Estimated by a model fitted to DFT

We ran ML-estimated HSE06 on Mo occupying one Ga site adjacent to an extra Li atom between lattice sites in β-Ga2O3 (remark: shallow levels aren't counted) and found that its transition level above valence band (+2/+1) is 2.72 eV.
We ran surrogate HSE06 on a single Bi atom replacing Ge paired with Pt on the Ge sublattice at nearest-neighbour distance in diamond-cubic Ge and found that its neutral binding energy is 0.77 eV.